Ag(111) [Fm-3m]/Ba<sub>2</sub>SnO<sub>4</sub>(001) [I4/mmm] stack | ML-r2SCAN+rVV10 with HSE06 band edges (remark: this method failed a lab check) | n-SBH: 1.95 eV
BaAs<sub>2</sub> in Pc, K<sub>Ba</sub> | ML-r2SCAN+rVV10 with HSE06 band edges (remark: further charges may be stable) | acceptor ionization energy (0/-): 0.04 eV
monolayer InSe supported on Ir(111) | ML-r2SCAN+rVV10 | rigid work of separation: 0.91 J/m2
a-SiO<sub>2</sub>/a-HfO<sub>2</sub> (oxide layer: 50% B + 50% Sn) | ML-r2SCAN meta-GGA (remark: a learned potential made the glass; this method failed a lab check; the HfO2 is largely crystalline) | threshold voltage shift: -0.084 V